ML-r2SCAN gives a neutral N vacancy (VN) in CrNiN2 (chromium nickel nitride) (space group P4/nmm, tetragonal) (under nitrogen-rich conditions) an E_f of 0.72 eV. ML-r2SCAN gives a neutral O vacancy in BaCaAl4Si4O16 (space group P-3) (O-rich) an E_f of 5.98 eV. ML-r2SCAN gives a neutral O vacancy (Vac(O)) in TiTaVO7 (titanium tantalum vanadium oxide) (space group P213, cubic) (under oxygen-rich conditions) an E_f of 3.91 eV. ML-r2SCAN predicts that a neutral Fe vacancy (VFe) in Zr-Fe-Ir compound Zr2Fe3Ir (space group P63/mmc, hexagonal) (under iron-rich conditions) has an E_f of 2.30 eV.